Machine-learning estimates, not calculations

## TiC(100) (Fm-3m)/TaN(10-10) (P-6m2)
estimated r2SCAN+rVV10 results
ideal work of separation (W_sep): 0.97 J/m²

## Nd(0001) (P63/mmc)/WS2(0001) (P63/mmc)
estimated r2SCAN+rVV10 results
remark: this method failed a lab check: work of separation
ideal work of separation (W_sep): 1.12 J/m²

## Re(0001)/B-terminated CuAl2-type Ta2B(001)
estimated r2SCAN+rVV10 results
remark: this method has passed no lab check, and failed one on pairs that react
separation work: 5.56 J/m²

## NiTe2(0001) (P-3m1)/Cu(111) (Fm-3m)
estimated r2SCAN+rVV10 results
ideal work of separation (W_sep): 1.56 J/m²

## Na(110)/Mg-terminated aluminium diboride-type MgB2(0001)
estimated r2SCAN+rVV10 results
remark: this method has passed no lab check, and failed one on pairs that react
separation work: 0.8 J/m²

## Cu(100) (Fm-3m)/ZrPtGe(001) (Pnma)
estimated r2SCAN+rVV10 results
ideal work of separation (W_sep): 3.35 J/m²

## Pt2Ge3(001) (Pnma)/Fe(111) (Im-3m)
estimated r2SCAN+rVV10 results
ideal work of separation (W_sep): 3.44 J/m²

## CoPt(001) (P4/mmm)/MnF2(101) (P42/mnm)
estimated r2SCAN+rVV10 results
remark: this method failed a lab check: work of separation
ideal work of separation (W_sep): 1.11 J/m²

## La2O3(110) (Ia-3)/BaTiO3(11-20) (R3m)
estimated r2SCAN+rVV10 results
ideal work of separation (W_sep): 1.72 J/m²

## Ibam Ba2ZnSb2(110) on I-42d AgInS2(101)
estimated r2SCAN+rVV10 results
ideal work of separation (W_sep): 0.9 J/m²

## Ti(0001) on CdF2(111) (fluorite structure)
estimated r2SCAN+rVV10 results
remark: this method failed a lab check: a work of adhesion's change between two substrates
separation work: 3.17 J/m²

## VRh3(111) (Pm-3m)/Be(0001) (P63/mmc)
estimated r2SCAN+rVV10 results
ideal work of separation (W_sep): 4.6 J/m²

## NiMnSb(110) (F-43m)/Cr3C2(101) (Pnma)
estimated r2SCAN+rVV10 results
ideal work of separation (W_sep): 3.14 J/m²

## Pm-3m Ti3AlN(110) on F-43m AlAs(110)
estimated r2SCAN+rVV10 results
remark: this method failed a lab check: work of separation
ideal work of separation (W_sep): 2.89 J/m²

## Pm-3n Mo3Ga(110) on I23 Bi12SiO20(110)
estimated r2SCAN+rVV10 results
remark: this method failed a lab check: work of separation
ideal work of separation (W_sep): 2.88 J/m²

## Sn(100) on N-ended Ta2N(11−21) (ε-Fe2N structure)
estimated r2SCAN+rVV10 results
remark: this method has passed no lab check, and failed one on pairs that react
separation work: 1.09 J/m²

## I4/mcm TiSb2(112) on P63/mmc Lu(0001)
estimated r2SCAN+rVV10 results
ideal work of separation (W_sep): 2.54 J/m²

## PtGe2(110) (Pnnm)/SrCuAs(0001) (P63/mmc)
estimated r2SCAN+rVV10 results
remark: this method failed a lab check: work of separation
ideal work of separation (W_sep): 1.03 J/m²

## Cu(110) (Fm-3m)/Al(110) (Fm-3m)
estimated r2SCAN+rVV10 results
ideal work of separation (W_sep): 3.12 J/m²

## Pm-3m LuPd(110) on Pbca HfO2(010)
estimated r2SCAN+rVV10 results
remark: this method failed a lab check: work of separation
ideal work of separation (W_sep): 1.95 J/m²

## Ti(0001)/rock salt-type HfC(110)
estimated r2SCAN+rVV10 results
remark: this method has passed no lab check, and failed one on pairs that react
separation work: 5.21 J/m²

## RbO(001) (Immm)/As2S3(010) (P21/c)
estimated r2SCAN+rVV10 results
ideal work of separation (W_sep): 0.37 J/m²

## Li(110) (Im-3m)/Pt3Si(11-1) (C2/m)
estimated r2SCAN+rVV10 results
ideal work of separation (W_sep): 2.96 J/m²

## P213 RhSi(111) on Pm-3m CuAu3(111)
estimated r2SCAN+rVV10 results
ideal work of separation (W_sep): 2.69 J/m²